Surrogate-model predictions

With estimated r2SCAN+rVV10, we obtain for Pnnm CaBr2(010) on P21/c LaTaO4(001) a work per unit area to separate the interface into two free surfaces of 0.47 J/m^2. Calculations on Pnma IrSi(011) on Cmcm InPO4(011) with estimated r2SCAN+rVV10 (remark: this method failed a lab check: work of separation) yield a work per unit area to separate the interface into two free surfaces of 1.43 J/m^2. With estimated r2SCAN+rVV10, we obtain for I4/mcm Cr5B3(101) on Fd-3m YPt2(100) a work per unit area to separate the interface into two free surfaces of 3.99 J/m^2. With estimated r2SCAN+rVV10, we obtain for P-6m2 LiPd(10-10)/I4_1/amd HfSiO4(100) (remark: this method failed a lab check: work of separation) a work per unit area to separate the interface into two free surfaces of 1.13 J/m^2. With estimated r2SCAN+rVV10, we obtain for Cmcm FeAl6(111) on Im-3m Nb(100) a work per unit area to separate the interface into two free surfaces of 3.84 J/m^2. With estimated r2SCAN+rVV10, we obtain for P21/m Nb2Se3(10-1) on R-3m NaLuS2(0001) (remark: this method failed a lab check: work of separation) a work per unit area to separate the interface into two free surfaces of 0.36 J/m^2. With estimated r2SCAN+rVV10, we obtain for P6/mmm NdGa2(10-11)/P6_3/mmc Tm(0001) a work per unit area to separate the interface into two free surfaces of 2.56 J/m^2. Calculations on Pm-3m YMg(110)/Pna2_1 LiB3O5(100) with estimated r2SCAN+rVV10 (remark: this method failed a lab check: work of separation) yield a work per unit area to separate the interface into two free surfaces of 1.24 J/m^2. With estimated r2SCAN+rVV10, we obtain for Pnma IrSi(101) on Pm-3m MgPd(110) a work per unit area to separate the interface into two free surfaces of 2.97 J/m^2. With estimated r2SCAN+rVV10, we obtain for Pm-3n Mo3Ga(110)/Pnma Pt3Ge2(100) a work per unit area to separate the interface into two free surfaces of 4.29 J/m^2. With estimated r2SCAN+rVV10, we obtain for P6_3/mmc ScTe(10-10)/Im-3m Ta(110) a work per unit area to separate the interface into two free surfaces of 1.49 J/m^2. Calculations on Fm-3m PaAs(100) on F-43m InSb(100) with estimated r2SCAN+rVV10 (remark: this method failed a lab check: work of separation) yield a work per unit area to separate the interface into two free surfaces of 1.03 J/m^2. Calculations on Fd-3m YPt2(100)/P4/nmm AgLaOS(102) with estimated r2SCAN+rVV10 (remark: this method failed a lab check: work of separation) yield a work per unit area to separate the interface into two free surfaces of 1.77 J/m^2. With estimated r2SCAN+rVV10, we obtain for Tl(0001) on a NiGe(111) substrate (remark: this method has passed no lab check, and failed one on pairs that react) a reversible work per unit area to separate the interface into two free surfaces of 1.19 J/m^2. With estimated r2SCAN+rVV10, we obtain for P2_1/m HfSe3(001)/I4_1/a BaWO4(101) a work per unit area to separate the interface into two free surfaces of 0.27 J/m^2. With estimated r2SCAN+rVV10, we obtain for Fm-3m NdSb(100)/P6_3/mmc Pm(0001) a work per unit area to separate the interface into two free surfaces of 1.64 J/m^2. Calculations on Pnma NdRhO3(100) on P21/c Ba2TiO4(10-1) with estimated r2SCAN+rVV10 yield a work per unit area to separate the interface into two free surfaces of 1.88 J/m^2. With estimated r2SCAN+rVV10, we obtain for Pm-3m YAg(110)/Pm-3m YbIn(111) a work per unit area to separate the interface into two free surfaces of 2.04 J/m^2. With estimated r2SCAN+rVV10, we obtain for P6_3/mmc Ru(0001)/Fd-3m Si(111) (remark: this method failed a lab check: work of separation) a work per unit area to separate the interface into two free surfaces of 4.28 J/m^2. Calculations on Pm-3m CuAu3(100)/Fm-3m Al(100) with estimated r2SCAN+rVV10 yield a work per unit area to separate the interface into two free surfaces of 3.46 J/m^2. Calculations on Pm-3m YAg(100)/C2/c Li3TaO4(001) with estimated r2SCAN+rVV10 (remark: this method failed a lab check: work of separation) yield a work per unit area to separate the interface into two free surfaces of 1.36 J/m^2. With estimated r2SCAN+rVV10, we obtain for Cmcm CrB(010) on F-43m CdS(100) (remark: this method failed a lab check: work of separation) a work per unit area to separate the interface into two free surfaces of 2.35 J/m^2. Calculations on P6_3/mmc Nb2AlC(0001)/F-43m AlAs(110) with estimated r2SCAN+rVV10 (remark: this method failed a lab check: work of separation) yield a work per unit area to separate the interface into two free surfaces of 2.88 J/m^2. Calculations on Fm-3m Pt(100)/Pnma AlO2H(100) with estimated r2SCAN+rVV10 (remark: this method failed a lab check: work of separation) yield a work per unit area to separate the interface into two free surfaces of 0.53 J/m^2.